Estimates for ideal, clean interfaces

Ho (10-10)/CoGe (001); ML-r2SCAN+rVV10; work of separation 4.13 J/m²
Pd<sub>3</sub>S (001)/CoGa (110); ML-r2SCAN+rVV10; work of separation 2.36 J/m²
YAg (110)/TbZn (111); ML-r2SCAN+rVV10; work of separation 2.23 J/m²
Rh (111)/BaO (100); ML-r2SCAN+rVV10 (remark: this method failed a lab check: work of separation); work of separation 1.14 J/m²
Zr<sub>3</sub>GeO<sub>8</sub> (101)/InF<sub>3</sub> (01-12); ML-r2SCAN+rVV10; work of separation 1.35 J/m²
Pd (110)/Sr<sub>3</sub>Ti<sub>2</sub>O<sub>7</sub> (001); ML-r2SCAN+rVV10 (remark: this method failed a lab check: work of separation); work of separation 1.65 J/m²
Ti<sub>5</sub>Si<sub>3</sub> (10-10)/Ti<sub>5</sub>Al<sub>2</sub>C<sub>3</sub> (0001); ML-r2SCAN+rVV10; work of separation 4.34 J/m²
Ir<sub>3</sub>Si (110)/BaZnOS (001); ML-r2SCAN+rVV10 (remark: this method failed a lab check: work of separation); work of separation 1.72 J/m²
SrCuAs (0001)/Bi<sub>2</sub>Te<sub>2</sub>Se (0001); ML-r2SCAN+rVV10; work of separation 0.82 J/m²
LaH<sub>2</sub> (111)/NiGe (001); ML-r2SCAN+rVV10; work of separation 1.97 J/m²
Pt<sub>3</sub>Sn (111)/Ti-terminated 211 MAX-type Ti<sub>2</sub>GaC (0001); ML-r2SCAN+rVV10 (remark: this method has passed no lab check, and failed one on pairs that react); work of separation 4.96 J/m²
LuNbO<sub>4</sub> (010)/In<sub>2</sub>Si<sub>2</sub>O<sub>7</sub> (010); ML-r2SCAN+rVV10; work of separation 0.82 J/m²
Fm-3m Rb2PtCl6 (100)/Fm-3m Rb2PbCl6 (110); ML-r2SCAN+rVV10; work of separation 0.14 J/m²
Fm-3m PbF2(110) on Pnma LaInO3(001); ML-r2SCAN+rVV10; work of separation 1.09 J/m²
CoAl (110)/Ru-terminated caesium chloride-type RuSi (111); ML-r2SCAN+rVV10 (remark: this method has passed no lab check, and failed one on pairs that react); work of separation 3.58 J/m²
Co<sub>2</sub>MnGa (110)/MnF<sub>2</sub> (110); ML-r2SCAN+rVV10 (remark: this method failed a lab check: work of separation); work of separation 0.92 J/m²